## a-SiO2/(La,Te)Ox/a-HfO2 (La:Te = 50:50 in the interlayer)
ML-r2SCAN meta-GGA results
remark: a learned potential made the glass; this method failed a lab check; the HfO2 is largely crystalline
threshold shift: -0.625 V

## a-SiO2/(Be,Po)Ox/a-HfO2 (Be:Po = 75:25 in the interlayer)
ML-r2SCAN meta-GGA results
remark: a learned potential made the glass; this method failed a lab check; the HfO2 is largely crystalline
threshold shift: -0.409 V

## a-SiO2/(Sn,Pr)Ox/a-HfO2 (Sn:Pr = 75:25 in the interlayer)
ML-r2SCAN meta-GGA results
remark: a learned potential made the glass; this method failed a lab check; the HfO2 is largely crystalline
threshold shift: -0.182 V

## a-SiO2/(La,Lu)Ox/a-HfO2 (La:Lu = 50:50 in the interlayer)
ML-r2SCAN meta-GGA results
remark: a learned potential made the glass; this method failed a lab check; the HfO2 is largely crystalline
threshold shift: -0.449 V

## amorphous SiO2/HfO2 interface with 3.6×10¹⁴ titanium atoms per cm² added as an oxide layer
ML-r2SCAN meta-GGA results
remark: a learned potential made the glass; this method failed a lab check; the HfO2 is largely crystalline
threshold shift: -0.090 V

## amorphous SiO2/HfO2 with an oxide layer of 50% La and 50% Nb
ML-r2SCAN meta-GGA results
remark: a learned potential made the glass; this method failed a lab check; the HfO2 is largely crystalline
threshold shift: -0.374 V

## a-SiO2/(Na,Ga)Ox/a-HfO2 (Na:Ga = 75:25 in the interlayer)
ML-r2SCAN meta-GGA results
remark: a learned potential made the glass; this method failed a lab check; the HfO2 is largely crystalline
threshold shift: -1.212 V

## amorphous SiO2/HfO2 with an oxide layer of 50% Al and 50% Mg
ML-r2SCAN meta-GGA results
remark: a learned potential made the glass; this method failed a lab check; the HfO2 is largely crystalline
threshold shift: -0.129 V

## a-SiO2/(Ti,Sc)Ox/a-HfO2 (Ti:Sc = 75:25 in the interlayer)
ML-r2SCAN meta-GGA results
remark: a learned potential made the glass; this method failed a lab check; the HfO2 is largely crystalline
threshold shift: -0.066 V

## a-SiO2/a-HfO2 interface with Sc–Nb oxide interlayer (cation ratio 50:50, total cation dose 3.6×10¹⁴ cm⁻²)
ML-r2SCAN meta-GGA results
remark: a learned potential made the glass; this method failed a lab check; the HfO2 is largely crystalline
threshold shift: -0.106 V

## a-SiO2/(Ba,Lu)Ox/a-HfO2 (Ba:Lu = 75:25 in the interlayer)
ML-r2SCAN meta-GGA results
remark: a learned potential made the glass; this method failed a lab check; the HfO2 is largely crystalline
threshold shift: -1.128 V

## a-SiO2/(B,Pa)Ox/a-HfO2 (B:Pa = 75:25 in the interlayer)
ML-r2SCAN meta-GGA results
remark: a learned potential made the glass; this method failed a lab check; the HfO2 is largely crystalline
threshold shift: -0.219 V

## amorphous SiO2/HfO2 with an oxide layer of 50% Lu and 50% Zr
ML-r2SCAN meta-GGA results
remark: a learned potential made the glass; this method failed a lab check; the HfO2 is largely crystalline
threshold shift: -0.143 V

## a-SiO2/(Rb,La)Ox/a-HfO2 (Rb:La = 75:25 in the interlayer)
ML-r2SCAN meta-GGA results
remark: a learned potential made the glass; this method failed a lab check; the HfO2 is largely crystalline
threshold shift: -1.813 V

## a-SiO2/a-HfO2 interface with W–Yb oxide interlayer (cation ratio 50:50, total cation dose 10.9×10¹⁴ cm⁻²)
ML-r2SCAN meta-GGA results
remark: a learned potential made the glass; this method failed a lab check; the HfO2 is largely crystalline
threshold shift: -0.102 V

## a-SiO2/(Ac,Be)Ox/a-HfO2 (Ac:Be = 75:25 in the interlayer)
ML-r2SCAN meta-GGA results
remark: a learned potential made the glass; this method failed a lab check; the HfO2 is largely crystalline
threshold shift: -0.493 V